# Neural-network predictions for real and hypothetical materials (not calculations)

crystal  symmetry  system  functional  result
Ni$_4$AuCo$_3$ (113) surface  No. 123  -  ML-RPBE  adsorption energy of H by RPBE -0.4 eV
SrCo$_2$Si$_2$ (103) surface  No. 139  -  ML-r²SCAN  adsorption energy of F by r2SCAN -2.2 eV
Sb  Cmce  (010) surface  an ML model of the study of adsorption in HSE06 (starting from r²SCAN's structures)  adsorption energy of H by HSE06 0.9 eV
La$_2$VAgN (001) surface  No. 69  -  ML-RPBE  adsorption energy of CO by RPBE -1.8 eV